These calculated values have been blurred a little, so none is exact.

Note on Sr-doped Ti at 850 K: segregation energy at the deepest site with approximate r²SCAN is about -0.47 eV.
The approximate r²SCAN data give the segregation energy at the deepest site for K in Ru at 400 K as about -2.2 eV.
For reference, the approximate r²SCAN segregation energy at the deepest site for Ga-doped Ru at 800 K is about -0.7 eV.
Approximate r²SCAN puts the segregation energy at the deepest site for Pt in Ru at 900 K at -0.81 eV.
We consider Li-doped Mo at 600 K, for which the approximate r²SCAN segregation energy at the deepest site is about -0.81 eV.
In the case of Y-doped W at 800 K, the segregation energy at the deepest site from approximate r²SCAN is -1.96 eV.
Checked the approximate r²SCAN segregation energy at the deepest site for the Mg impurity in HCP Co at T = 800 K and got -0.7 eV.
In the approximate r²SCAN description of the vanadium impurity in HCP Co at T = 850 K, the segregation energy at the deepest site is -0.03 eV.
The approximate r²SCAN functional places the segregation energy at the deepest site for P-doped Pt at 800 K at about -1.88 eV.
The approximate r²SCAN number for the segregation energy at the deepest site of Zr in Au at 450 K is about -0.14 eV.
With approximate r²SCAN, the segregation energy at the deepest site for Sn in Cu at 650 K is -1.23 eV.
